ML estimates for materials that may not exist (not simulated directly):

2H beta-CuSCN, H interstitial (H_i) by ML-HSE (remark: further charges may be stable) -> (0/+1) defect level above the top of the valence band 0.28 eV
magnesium arsenide MgAs2 (#98), O substituting for As (O_As) by ML-r²SCAN with HSE06 band edges (remark: further charges may be stable) -> (0/+1) defect level above the top of the valence band 0.46 eV
TlBa4SbO8 (Cmmm), Sb on Ba's site by ML-HSE (remark: further charges may be stable) -> (0/+1) defect level above the top of the valence band 2.59 eV
natrotantite (Na2Ta4O11), W substituting for Ta (W_Ta) by ML-HSE (remark: further charges may be stable) -> (0/+1) defect level above the top of the valence band 3.89 eV
yttrium manganese nickel oxide Y8MnNi7O16 (#194), Ni interstitial (Ni_i) by ML-HSE (remark: further charges may be stable) -> (0/+1) defect level above the top of the valence band 1.56 eV
Au2 O11 Se4 (#15), F substituting for O (F_O) by ML-DD-RSH-CAM (remark: further charges may be stable) -> (0/+1) defect level above the top of the valence band 2.65 eV
tungsten nitride WN2 (#194), Ge substituting for N (Ge_N) by ML-HSE (remark: further charges may be stable) -> (0/+1) defect level above the top of the valence band 0.59 eV
strontium silver phosphide SrAgP (#194), vacant P site (Va_P) by ML-r²SCAN with HSE06 band edges (remark: further charges may be stable) -> (0/+1) defect level above the top of the valence band 0.61 eV
rubidium tantalum oxide RbTaO3 (#12), Cl substituting for O (Cl_O) by ML-r²SCAN with HSE06 band edges (remark: further charges may be stable) -> (0/+1) defect level above the top of the valence band 4.25 eV
ordered CdTe0.2S0.8 (#160), Te-on-Cd antisite defect (Te_Cd) by ML-HSE (remark: further charges may be stable) -> (0/+1) defect level above the top of the valence band 0.06 eV
aluminum niobium oxide AlNbO4 (#12), N substituting for O (N_O) by ML-r²SCAN with HSE06 band edges (remark: further charges may be stable) -> (0/+1) defect level above the top of the valence band 1.20 eV
scandium bismuth oxide Sc4Bi2O9 (#5), Si substituting for Sc (Si_Sc) by ML-r²SCAN with HSE06 band edges (remark: further charges may be stable) -> (0/+1) defect level above the top of the valence band 3.23 eV
Er1 F1 Mo1 O4 (#14), Hf substituting for Er (Hf_Er) by ML-r²SCAN with HSE06 band edges (remark: further charges may be stable; 4f levels left out) -> (0/+1) defect level above the top of the valence band 4.00 eV
Ga2GeO5 (Cmcm), Si on Ga's site by ML-r²SCAN with HSE06 band edges (remark: further charges may be stable) -> (0/+1) defect level above the top of the valence band 4.59 eV
Cl2 O2 W1 (#26), Se substituting for Cl (Se_Cl) by ML-r²SCAN+rVV10 with HSE06 band edges (remark: further charges may be stable) -> (0/+1) defect level above the top of the valence band 2.08 eV
Cs6ThScSb5 (I4122), Ba on Sb's site by ML-HSE (remark: further charges may be stable) -> (0/+1) defect level above the top of the valence band 0.74 eV
Te (#152), Cu interstitial (Cu_i) by ML-HSE (remark: further charges may be stable) -> (0/+1) defect level above the top of the valence band 0.62 eV
Cu3NbS4 (P-43m), Dy on Cu's site by ML-HSE (remark: further charges may be stable; 4f levels left out) -> (0/+1) defect level above the top of the valence band 1.86 eV
Sb2O3(SO4)2 (R32), interstitial S by ML-r²SCAN+rVV10 with HSE06 band edges (remark: further charges may be stable) -> (0/+1) defect level above the top of the valence band 3.09 eV
β-BeO, F substituting for O (F_O) by ML-r²SCAN with HSE06 band edges (remark: further charges may be stable) -> (0/+1) defect level above the top of the valence band 7.39 eV
ordered Zr0.75Ti0.25O2 (#121), F substituting for O (F_O) by ML-HSE (remark: further charges may be stable) -> (0/+1) defect level above the top of the valence band 4.20 eV
actinium selenide Ac2Se3 (#12), Ac interstitial (Ac_i) by ML-r²SCAN with HSE06 band edges (remark: further charges may be stable) -> (0/+1) defect level above the top of the valence band 2.42 eV
V2O5 (Cc), F on O's site by ML-DD-RSH-CAM (remark: further charges may be stable) -> (0/+1) defect level above the top of the valence band 2.35 eV
lead sulfide PbS (#225), As substituting for S (As_S) by ML-HSE (remark: further charges may be stable) -> (0/+1) defect level above the top of the valence band 0.01 eV